About these data: all values are estimated by a machine-learned model of the named method and are neither calculated nor measured. Some random noise has been added.

For the Pd(001)/CdF2(111) (fluorite structure) interface after the addition of 2.4 H atoms per square nanometre (remark: this method failed a lab check: a work of adhesion's change between two substrates), the work of separation after relaxation expected from ML-predicted r2SCAN+rVV10 is 0.9 J/m2.
[ML-predicted r2SCAN+rVV10] The relaxed separation work (lower of the values for leaving the impurity on the film or on the substrate) for the AgMg(110)/α-MoB-type MoB(112) junction incorporating an amount of Si equivalent to 0.85 ML (remark: this method has passed no lab check, and failed one on pairs that react) is 1.56 J/m2.
For reference, the ML-predicted r2SCAN interfacial work of separation for YF3(001) (β-YF3 structure) coated with Ag(111), with 11.5 S atoms per square nanometre at the boundary (remark: not checked against measurements) is 0.05 J/m².
This section concerns Au(111) in contact with B-ended aluminium diboride-type NbB2(0001) across an interface containing 0.23 ML of S (remark: this method has passed no lab check, and failed one on pairs that react), whose work of separation (relaxed, with the impurity staying on whichever surface gives the lower energy) in ML-predicted r2SCAN+rVV10 is 0.8 J/m2.
We report the ML-predicted r2SCAN+rVV10 relaxed work of adhesion for the Nb(110)/HfSi2(111) (C49 structure) interface after the addition of C at 2.6 atoms per nm² (remark: this method has passed no lab check, and failed one on pairs that react) as 3.3 J/m².
The separation energy per unit area (after relaxation, impurity kept on the side that minimizes the energy) for a layer of Ta(110) on a substrate of corundum-type Al2O3(11-20) with 9.8e14 Cl atoms per square centimetre sandwiched between them (remark: not checked against measurements), according to ML-predicted r2SCAN, is 0.1 J/m2.
According to ML-predicted r2SCAN, the relaxed work of separation (cost per unit area of detaching the film, with the impurity on the more favourable face) for the interface between Ag(001) and Al-ended 211 MAX-type Ti2AlC(0001) containing N at a coverage of 0.91 ML (remark: not checked against measurements) equals about 2.1 J/m².
Going by ML-predicted r2SCAN, the relaxed work of separation (impurity left on the energetically preferred surface) for an interface holding an amount of Zr equivalent to 0.83 ML between Sn(100) and SrO(110) (rock salt structure) (remark: not checked against measurements) should be 1.54 J/m2.
The ML-predicted r2SCAN number for the relaxed work of separation (impurity left on the energetically preferred surface) of the K(110)-on-TiAl-ended antiperovskite-type Ti3AlC(001) interface carrying an amount of F equivalent to 2.43 ML (remark: not checked against measurements) is 0.0 J/m2.
The ML-predicted r2SCAN+rVV10 prediction for the relaxed work of adhesion of the Al(111)/B-ended TaB2(0001) (aluminium diboride structure) interface with 5.2 atoms of Mg per square nanometre (remark: this method has passed no lab check, and failed one on pairs that react) is about 1.9 J/m².
As for an overlayer of Bi(0001) on β-gallia-type Ga2O3(100) with 2.33 ML of Ti at the buried interface (remark: not checked against measurements), the relaxed work of separation (impurity left on the energetically preferred surface) with ML-predicted r2SCAN comes out at 1.0 J/m2.
